We used a machine-learned model to estimate what the named method would give for every value below; these are not calculations or measurements. Some random noise has been added.

ML-r2SCAN meta-GGA | one H atom in an interstitial position where NiGe (MnP type) meets Si(001) (remark: an idealized interface) | minimum segregation energy (interface minus semiconductor interior, at the most favourable site) | -0.9 eV
For Sc at an interstitial site at the interface of Zr2Ag on Si(001) (remark: an idealized interface), the best-site segregation energy expected from ML-r2SCAN meta-GGA is -2.3 eV.
For the work of separation (relaxed, with the impurity staying on whichever surface gives the lower energy) for Ni(111) deposited over 7.7 atoms of Cl per square nanometre on Ti-terminated Ti3AlC2(0001) (312 MAX structure) (remark: not checked against measurements), the ML-r2SCAN meta-GGA value is about 1.1 J/m².
As for the Pd_i defect at the buried interface of V3B2-covered Si(001) (remark: an idealized interface), the segregation energy (dopant energy at the best interface site minus that inside the semiconductor) with ML-r2SCAN meta-GGA comes out at about -2.0 eV.
System: As on S's site next to Be on Mo's site in 2H-MoS2 (P63/mmc); functional: ML-HSE06 hybrid DFT; binding energy Eb (> 0 is attractive) for neutral defects: 0.5 eV.
The ML-r2SCAN+rVV10 result for the relaxed separation work of the Cu(111)/Hf-terminated HfB2(0001) (aluminium diboride structure) interface after the addition of 7.8e14 atoms/cm² of S (remark: this method has passed no lab check, and failed one on pairs that react) is 1.39 J/m².
At the ML-HSE06 hybrid DFT level, the binding energy (positive if they attract) (between neutral defects) for a pair made of a Si-for-Te substitution and the Ta interstitial in cubic cadmium telluride is 2.9 eV.
Entry for interstitial Au next to interstitial Au in zinc-blende SiGe (F-43m, an ordered alloy): ML-HSE06 hybrid DFT E_bind for neutral pair from neutral constituents (positive if bound) = about 1.6 eV.
ML-r2SCAN meta-GGA predicts the segregation energy (dopant energy at the best interface site minus that inside the semiconductor) for an extra Ag atom between lattice sites sitting between the AuZn (relaxed from COD 1510322) film and the Si(110) surface (remark: an idealized interface) to be -2.5 eV.
The ML-HSE06 hybrid DFT data give the binding energy (positive if they attract) (between neutral defects) for a complex of a Cr substitutional on Ca and an Al substitutional on Ca in cubic CaF2 (Fm-3m, no. 225) as about 0.81 eV.
For a single Au atom replacing Te adjacent to vanadium occupying one Te site in ML MoTe2, we find the ML-HSE06 hybrid DFT binding energy (drop in energy from two distant neutral defects to one neutral pair) to be about 0.9 eV.
The table lists the ML-r2SCAN meta-GGA interfacial segregation energy (energy at the preferred interface site, taking the semiconductor interior as zero) for interstitial F sitting between the a-PrYO3 film and the Ge(001) surface (remark: an idealized interface; a learned potential made the glass) as -2.8 eV.
Within ML-HSE06 hybrid DFT, the stepwise interstitial binding energy for the defect in diamond-cubic Ge (Fd-3m) made by adding interstitial H to the vacancy-centred P4V cluster (remark: all defects neutral) comes to 1.8 eV.
For the binding energy (positive if bound) for neutral defects of substitutional Cu paired with substitutional Y in Si (silicon), ML-HSE06 hybrid DFT yields about 2.1 eV.
Density functional theory with ML-HSE06 hybrid DFT puts the complex binding energy (energy released on pairing) for neutral pair from neutral constituents for the (H(i)–Pd(i)) defect complex in zinc-blende Si0.5Ge0.5 (F-43m, an ordered alloy) at 1.7 eV.
